a-Si7As25Te68 | ML-r²SCAN+D3 (remark: a learned potential made the glass) | predicted energy gap excluding band tails: 1.02 eV
a-Ge5Sb21Te74 | ML-HSE06 (remark: a learned potential made the glass) | predicted energy gap excluding band tails: 1.11 eV
a-Sr0.55Ge0.45O1.263N0.125 | ML-r²SCAN (remark: a learned potential made the glass) | predicted gap with tail states: 3.13 eV
amorphous Ga18Ge16Se52Te14 | ML-HSE06 (remark: a learned potential made the glass) | predicted energy gap excluding band tails: 1.95 eV
amorphous Sb10Si8Te57S25 | ML-r²SCAN+D3 (remark: a learned potential made the glass) | predicted energy gap excluding band tails: 1.12 eV
a-Si0.62Al0.38O1.527N0.189 | ML-r²SCAN (remark: a learned potential made the glass) | predicted gap with tail states: 3.98 eV
a-Ta0.87Y0.13O1.443N0.618 | ML-r²SCAN (remark: a learned potential made the glass) | predicted gap with tail states: 2.63 eV
a-(SiO2)0.876(Al2O3)0.096(Y2O3)0.028 | ML-r²SCAN (remark: a learned potential made the glass) | predicted gap with tail states: 4.88 eV
a-Ga20Ge30As9Sb41 | ML-HSE06 (remark: a learned potential made the glass) | predicted energy gap excluding band tails: 1.46 eV
a-(SiO2)0.78(SrO)0.18(TiO2)0.04 | ML-r²SCAN (remark: a learned potential made the glass) | predicted gap with tail states: 3.53 eV
a-Si0.54Mg0.34Sr0.12O1.341N0.133 | ML-HSE06 (remark: a learned potential made the glass) | predicted gap with tail states: 4.69 eV
amorphous Ge69Sc31 oxynitride with 18% N | ML-r²SCAN (remark: a learned potential made the glass) | predicted gap with tail states: 3.04 eV
amorphous La50Al35Si15 oxide | ML-HSE06 (remark: a learned potential made the glass) | predicted gap with tail states: 5.33 eV
amorphous Si96Ti4 oxide | ML-r²SCAN (remark: a learned potential made the glass) | predicted gap with tail states: 4.41 eV
amorphous Al65Sb31Sc4 oxynitride with 15% N | ML-HSE06 (remark: a learned potential made the glass) | predicted gap with tail states: 3.52 eV
a-Ge33S67 | ML-HSE06 (remark: a learned potential made the glass) | predicted energy gap excluding band tails: 3.02 eV